Estimated by a model fitted to DFT

- CuAu-I ordered InGaAs₂, Zn_In–Al_Ga, compositionally ordered alloy: ML-predicted HSE06 binding energy of the complex (positive if bound) for neutral defects -0.02 eV
- HfSiO₄ (I4₁/amd, #141), V_Hf–Ge_Si: surrogate HSE06 (remark: shallow levels aren't counted) (0/2−) level relative to the valence band maximum 1.79 eV
- SiC (F-43m), Sn migration by the vacancy mechanism, 3C, on C's site, paired with a vacancy of C, charge 0: estimated HSE06 migration barrier 6.53 eV
- 2H-MoS₂, V_Mo–Hf_Mo: ML-predicted HSE06 binding energy of the complex (positive if bound) for Hf_Mo (q = -1) + V_Mo (q = -1) -> (Hf_Mo-V_Mo) (q = -2) 0.84 eV
- β-Si3N4 (P63/m), Lu on Si's site next to interstitial N: ML-predicted HSE06 (remark: shallow levels aren't counted) (+/0) level relative to the valence band maximum 0.9 eV
- hexagonal BN, P_B–Cl_N: estimated HSE06 binding energy of the complex (positive if bound) for neutral defects 3.15 eV
- ZnO, As_O–Ag_Zn: estimated HSE06 (remark: shallow levels aren't counted) (2+/0) level relative to the valence band maximum 1.05 eV
- AlN, Nᵢ–As_N: ML-estimated HSE06 binding energy of the complex (positive if bound) for As_N (q = +2) + Nᵢ (q = +2) -> (As_N-Nᵢ) (q = +4) 1.21 eV